Estimated by a model fitted to DFT

Calculations on the Ba(C)–Be(C) center in 4H-silicon carbide with estimated HSE yield an association energy (positive means attraction) for (Ba(C)–Be(C))^{-1} from Ba(C)^{0} + Be(C)^{-1} of 1.96 eV.

Calculations on the Be(Hf)–Cu(i) center in baddeleyite-type hafnia with surrogate HSE yield an association energy (positive means attraction) for (Be(Hf)–Cu(i))^{+2} from Be(Hf)^{0} + Cu(i)^{+2} of 1.61 eV.